Estimates, from a fitted model

Each compound, then its ML-estimated band gap [eV]
Si₀.₂₂Ge₀.₇₈S₂ = 3.4
NaIn₂.₉Ga₀.₁S₅ = 2.4
LiDySiS₄ = 3.5
Bi₀.₈₈Sb₁.₁₂YO₄Cl (space group P4/mmm) = 2.3
Rb2Ni2O3 = 2.0
PbPd(IO₃)₄ = 1.9
CsB₃P₂S₁₀ = 3.5
La₀.₃Pr₁.₇Mg₂Se₂O₃ = 3.2
Cr₀.₉₈Co₀.₀₂C₄NO₅ = 3.6
H₃Bi (space group P6₃/mmc) = 2.2
Ga1.75In0.25O3 = 4.5
TeSnO₃ (space group R3̄) = 3.2
Cd₀.₉₉Mg₀.₀₁Ga₂S₄ = 3.5
Rb₂SrSnS₄ = 3.2
Ba₂CoH₂(SeO)₂ = 2.1
CrCa0.9Sr0.1O4 = 2.7
CaPr2S4 = 2.6
K₀.₉Rb₀.₁LuS₂ = 4.0
Ba₃Dy₁.₉₂Lu₀.₀₈P₄S₁₆ = 3.3
LiW3(BiO3)4 = 2.8
Ni₀.₈₂Fe₀.₁₈O = 3.6
K₃AuSe₁.₆Te₀.₄ = 2.2
PrV1.94As0.06BiO8 = 2.6
Sr₃Ge(OSe₄)₂ = 2.0